Neural-network predictions for possibly hypothetical materials (not simulated directly):

| Crystal | Theory | Remark | Threshold shift [V] |
|---|---|---|---|
| amorphous SiO2–HfO2 dielectric stack incorporating a layer of Rb–Nb–O with cation fractions of 75% Rb and 25% Nb | ML-r²SCAN | a learned potential made the glass; this method failed a lab check; the HfO2 is largely crystalline | -1.645 |
| amorphous SiO2/HfO2 with a mixed-oxide dipole layer (50% Al, 50% Zr, 3.6×10¹⁴ cations/cm²) | ML-r²SCAN | a learned potential made the glass; this method failed a lab check; the HfO2 is largely crystalline | 0.038 |
| amorphous SiO2/HfO2 with an oxide layer of 75% Te and 25% Li | ML-r²SCAN | a learned potential made the glass; this method failed a lab check; the HfO2 is largely crystalline | -0.967 |
| amorphous SiO2–HfO2 dielectric stack incorporating a layer of In–Eu–O with cation fractions of 75% In and 25% Eu | ML-r²SCAN | a learned potential made the glass; this method failed a lab check; the HfO2 is largely crystalline | -0.225 |
| amorphous SiO2–HfO2 dielectric stack incorporating a layer of Nd–Sc–O with cation fractions of 75% Nd and 25% Sc | ML-r²SCAN | a learned potential made the glass; this method failed a lab check; the HfO2 is largely crystalline | -0.492 |
| amorphous SiO2/HfO2 with an oxide layer of 75% Eu and 25% Gd | ML-r²SCAN | a learned potential made the glass; this method failed a lab check; the HfO2 is largely crystalline | -0.423 |
| amorphous SiO2–HfO2 dielectric stack incorporating a layer of Ge–C–O with cation fractions of 75% Ge and 25% C | ML-r²SCAN | a learned potential made the glass; this method failed a lab check; the HfO2 is largely crystalline | -0.186 |
| amorphous SiO2–HfO2 dielectric stack incorporating a layer of Be–La–O with cation fractions of 75% Be and 25% La | ML-r²SCAN | a learned potential made the glass; this method failed a lab check; the HfO2 is largely crystalline | -0.168 |
| amorphous SiO2–HfO2 dielectric stack incorporating a layer of Ba–Nd–O with cation fractions of 50% Ba and 50% Nd | ML-r²SCAN | a learned potential made the glass; this method failed a lab check; the HfO2 is largely crystalline | -1.039 |
| amorphous SiO2–HfO2 dielectric stack incorporating a layer of Cs–Na–O with cation fractions of 75% Cs and 25% Na | ML-r²SCAN | a learned potential made the glass; this method failed a lab check; the HfO2 is largely crystalline | -2.174 |
| amorphous SiO2/HfO2 with an oxide layer of 75% Ra and 25% Dy | ML-r²SCAN | a learned potential made the glass; this method failed a lab check; the HfO2 is largely crystalline | -0.944 |
| amorphous SiO2/HfO2 with an oxide layer of 50% Gd and 50% Yb, at 3.6×10¹⁴ cations/cm² | ML-r²SCAN | a learned potential made the glass; this method failed a lab check; the HfO2 is largely crystalline | -0.374 |